Learned estimates of DFT results for materials that may not exist (not first-principles results)

ML-r2SCAN+rVV10 run on amorphous Ag27Ta10Si8S55 (at.%) (remark: a learned potential made the glass) finished: material density = 5.51 g/cm³
ML-r2SCAN+rVV10 run on amorphous Nb62La31Si7 oxide (remark: a learned potential made the glass) finished: material density = 5.01 g/cm³
ML-r2SCAN+rVV10 run on amorphous S80Zn20 oxide (remark: a learned potential made the glass) finished: material density = 3.09 g/cm³
ML-r2SCAN+rVV10 run on amorphous W13Se87 (at.%) (remark: a learned potential made the glass) finished: material density = 4.76 g/cm³
ML-r2SCAN+rVV10 run on amorphous (Ta2O5)0.598(HfO2)0.291(Sc2O3)0.111 (remark: a learned potential made the glass) finished: material density = 7.61 g/cm³
ML-r2SCAN+rVV10 run on amorphous Si56B28Ba16 oxynitride with 74% N (remark: a learned potential made the glass) finished: material density = 3.28 g/cm³
ML-r2SCAN+rVV10 run on amorphous In77W13P10 oxide (remark: a learned potential made the glass) finished: material density = 6.51 g/cm³
ML-r2SCAN+rVV10 run on amorphous (ZrO2)0.76(SiO2)0.24 (remark: a learned potential made the glass) finished: material density = 4.73 g/cm³
ML-r2SCAN+rVV10 run on amorphous (GeO2)0.6(SnO2)0.4 (remark: a learned potential made the glass) finished: material density = 4.96 g/cm³
ML-r2SCAN+rVV10 run on amorphous Ta66Si8S26 (remark: a learned potential made the glass) finished: material density = 13.00 g/cm³
ML-r2SCAN+rVV10 run on amorphous (Ga2O3)0.46(HfO2)0.54 (remark: a learned potential made the glass) finished: material density = 6.93 g/cm³
ML-DFT-r2SCAN run on amorphous Fe63Co26Al11 (at.%) (remark: a learned potential made the glass) finished: material density = 7.41 g/cm³
ML-r2SCAN+rVV10 run on amorphous (B2O3)0.429(TiO2)0.571 (remark: a learned potential made the glass) finished: material density = 2.78 g/cm³
ML-r2SCAN+rVV10 run on amorphous (HfO2)0.649(Nb2O5)0.216(Ta2O5)0.135 (remark: a learned potential made the glass) finished: material density = 7.26 g/cm³
ML-r2SCAN+rVV10 run on amorphous Si92Zr8 oxynitride with 73% N (remark: a learned potential made the glass) finished: material density = 3.16 g/cm³
ML-r2SCAN+rVV10 run on amorphous Ge28Si24Te22Se26 (at.%) (remark: a learned potential made the glass) finished: material density = 4.34 g/cm³
ML-r2SCAN+rVV10 run on amorphous Se31S69 (at.%) (remark: a learned potential made the glass) finished: material density = 2.71 g/cm³
ML-r2SCAN+rVV10 run on amorphous Ge39Se28S33 (at.%) (remark: a learned potential made the glass) finished: material density = 3.73 g/cm³
ML-DFT-r2SCAN run on amorphous Ca62Ta25W13 (remark: a learned potential made the glass) finished: material density = 4.65 g/cm³
ML-r2SCAN+rVV10 run on amorphous Ge37As46Sb17 (at.%) (remark: a learned potential made the glass) finished: material density = 5.34 g/cm³
ML-r2SCAN+rVV10 run on amorphous (HfO2)0.775(Ta2O5)0.124(SiO2)0.101 (remark: a learned potential made the glass) finished: material density = 8.45 g/cm³
ML-r2SCAN+rVV10 run on amorphous (Bi2O3)0.652(Nb2O5)0.134(SiO2)0.214 (remark: a learned potential made the glass) finished: material density = 7.38 g/cm³
ML-r2SCAN+rVV10 run on amorphous Ag19As28Se53 (at.%) (remark: a learned potential made the glass) finished: material density = 5.47 g/cm³
ML-DFT-r2SCAN run on amorphous Fe63Ta28Ni9 (at.%) (remark: a learned potential made the glass) finished: material density = 11.33 g/cm³